Machine-learning estimates, not calculations

Compound & Theory & Remark & Work of separation [J/m²] \\
\hline
hexagonal ZrB2 (11-20)/cubic NaI (110) & ML-estimated r2SCAN+rVV10 & this method failed a lab check: work of separation & 0.78 \\
Pm-3m Fe4N(111) on Cmc21 Si2N2O(110) & ML-estimated r2SCAN+rVV10 & this method failed a lab check: work of separation & 2.61 \\